Estimated by a model fitted to DFT

With ML-predicted r2SCAN+rVV10, we obtain for Cmcm BaZnOS(110) on F-43m CdTe(110) an interfacial work of separation of 0.86 J m⁻².
Calculations on cubic FeS2(100) on top of orthorhombic ZnGeN2(010) with ML-predicted r2SCAN+rVV10 yield an interfacial work of separation of 2.25 J m⁻².
Calculations on tetragonal MoO2(101) on top of orthorhombic TiGe2(010) with ML-predicted r2SCAN+rVV10 yield an interfacial work of separation of 2.01 J m⁻².
With ML-predicted r2SCAN+rVV10, we obtain for rhombohedral Pt2Te3(0001) on top of orthorhombic SrCO3(001) (remark: this method failed a lab check: work of separation) an interfacial work of separation of 0.27 J m⁻².
Calculations on cubic Ir(111) on top of tetragonal NbAs(001) with ML-predicted r2SCAN+rVV10 yield an interfacial work of separation of 5.78 J m⁻².
With ML-predicted r2SCAN+rVV10, we obtain for α2-Ti3Al(10-10) on top of TiO2(101) (P42/mnm) (remark: this method failed a lab check: work of separation) an interfacial work of separation of 3.45 J m⁻².
With ML-predicted r2SCAN+rVV10, we obtain for F-43m SiC(110) on Cc Cu2SnS3(010) an interfacial work of separation of 1.8 J m⁻².
Calculations on α-Ga(001) on top of cubic Cu3Au(111) with ML-predicted r2SCAN+rVV10 yield an interfacial work of separation of 2.32 J m⁻².